# A fitted model's guesses for known or invented materials (not first-principles results)

the Ge/AlAs$_{0.8125}$P$_{0.0625}$Sb$_{0.125}$ heterojunction, pseudomorphic on Ge(110) was studied in ML-HSE06 + spin-orbit coupling (remark: this method failed a lab check), where its valence band discontinuity ΔE$_v$ (positive if higher in Ge) equals 1.0 eV. Within ML-HSE06 + spin-orbit coupling, the ZnS$_{0.4375}$Se$_{0.5625}$/Ge heterojunction, pseudomorphic on GaAs(001) (remark: this method failed a lab check) is found to have a valence band discontinuity ΔE$_v$ (positive if higher in ZnS$_{0.4375}$Se$_{0.5625}$) of -1.6 eV.